orthorhombic Ca-Ni-Zn compound Ca3Ni2Zn9 in Immm by ML-r²SCAN -> energy width ΔE of the hyperbolic window 0.000 eV
tetragonal Hf-Pd-Bi compound HfPd6Bi in P4/mmm by ML-r²SCAN -> energy width ΔE of the hyperbolic window 0.000 eV
monoclinic PdTi4S8 (palladium titanium sulfide) in C2/m by ML-r²SCAN -> energy width ΔE of the hyperbolic window 0.000 eV
orthorhombic K3InGaGe2 (potassium indium gallium germanide) in Imm2 by ML-r²SCAN -> energy width ΔE of the hyperbolic window 0.431 eV
orthorhombic CdV2OSe in Cmcm by ML-r²SCAN -> energy width ΔE of the hyperbolic window 0.014 eV
monoclinic TaTi3Ru2Rh4Au in C2 by ML-r²SCAN -> energy width ΔE of the hyperbolic window 0.000 eV
orthorhombic Zr-Rh-Pt compound Zr2RhPt7 in Cmmm by ML-r²SCAN -> energy width ΔE of the hyperbolic window 0.000 eV
orthorhombic Sr-Ni-Pt-Sn compound Sr2NiPtSn4 in Amm2 by ML-r²SCAN -> energy width ΔE of the hyperbolic window 0.000 eV
tetragonal Nb-Ru compound Nb7Ru in I4/mmm by ML-r²SCAN -> energy width ΔE of the hyperbolic window 0.000 eV
hexagonal Sr-Pd-Zn compound Sr2PdZn3 in P63/mmc by ML-r²SCAN -> energy width ΔE of the hyperbolic window 0.000 eV
orthorhombic SmAgP (samarium silver phosphide) in Amm2 by ML-r²SCAN -> energy width ΔE of the hyperbolic window 0.012 eV
VMnAl in I4mm by ML-r²SCAN -> energy width ΔE of the hyperbolic window 0.000 eV
Hf2Zr3V2Tc3Sb5 in I-4m2 by ML-r²SCAN -> energy width ΔE of the hyperbolic window 0.000 eV
monoclinic LaMg18Al6Ga3Cu3 in C2/m by ML-r²SCAN -> energy width ΔE of the hyperbolic window 0.000 eV
Sr6Sn3SbIr6Pd2 in C2/m by ML-r²SCAN -> energy width ΔE of the hyperbolic window 0.000 eV
monoclinic Ba-Hf-Zn-Ir compound Ba2HfZn18Ir11 in Pm by ML-r²SCAN -> energy width ΔE of the hyperbolic window 0.000 eV